ML estimates for known or invented materials.

We ran ML-r2SCAN on Nb3Ta on amorphous Al2O3 with 7 O/nm² between them (remark: a learned potential made the glass; this method failed a lab check) and found that its effective work function is 4.36 eV.
We ran ML-r2SCAN on largely disordered Y3Nb on amorphous ZrO2 with 2 O/nm² between them (remark: a learned potential made the glass; this method failed a lab check) and found that its effective work function is 3.46 eV.
When the NiRu/amorphous ZrO₂ interface, with 4.5 interfacial O atoms per nm² is calculated with ML-r2SCAN (remark: a learned potential made the glass; this method failed a lab check), the effective work function is 4.94 eV.
We ran ML-r2SCAN on Ca3W on amorphous SiO2 (remark: a learned potential made the glass; this method failed a lab check) and found that its effective work function is 3.00 eV.